* β-Ga1.5Al0.5O3–β-Al0.5In0.25Ga1.25O3 heterointerface, coherently strained to (010)-oriented β-In0.5Ga1.5O3: an ML model of a dielectric-dependent hybrid with spin–orbit coupling (remark: this method failed a lab check) valence-band offset (β-Al0.5Ga1.5O3 minus β-Al0.5In0.25Ga1.25O3) 0.01 eV
* arsenene monolayer/NbC(100): ML-r2SCAN+rVV10 work of adhesion W_adh for rigid separation 0.82 J/m2
* CdZnSb2O7 (space group No. 160): ML-DFT-r2SCAN m_e* 0.226 m₀
* LaLu0.5Sc0.5O3–Pb0.5Sr0.5HfO3 heterointerface, coherently strained to (001)-oriented LaScO3: an ML model of a dielectric-dependent hybrid with spin–orbit coupling (remark: this method failed a lab check) valence-band offset (LaSc0.5Lu0.5O3 minus Sr0.5Pb0.5HfO3) -0.44 eV
* AcY2Li3S6 (space group No. 12): ML-DFT-r2SCAN shear modulus of elasticity 27.6 GPa
* Ba2MnSnO6 (space group Fm-3m): ML-r2SCAN+U estimated E_g 0.84 eV
* non-crystalline Y0.47Sr0.27Si0.26O1.34N0.1: an ML model of a learned potential dens. 4.37 g/cm^3
* DyY2Al11Co (space group P-31c): ML-DFT-r2SCAN (remark: 4f levels left out) estimated E_g 0.00 eV